Estimated by a model fitted to DFT

Formula	Space group	Case	Theory	Result
bixbyite In2O3	Ia-3	W on In's site next to interstitial Co	ML-HSE	binding energy (positive if they attract) (W_In(+3) + Co_i(+2) → W_In–Co_i(+5)) -2.02 eV
cubic BAs	F-43m	F incorporated on the As sublattice adjacent to La incorporated on the B sublattice (F(As)–La(B))	surrogate HSE	binding energy (positive if they attract) (between neutral defects) 2.32 eV